Properties predicted by machine learning for materials that may not exist:

When NaLuCl4 in Pbcn, orthorhombic is calculated with ML-r²SCAN+rVV10, the single-crystal elastic constant C33 is 40 GPa.

When Lu6ZnCd2Sn3As12 in I-42m, tetragonal (T = 300 K) is calculated with ML-r²SCAN+rVV10, the percentage contribution of four-phonon processes to the scattering of heat-carrying phonons is 11.3.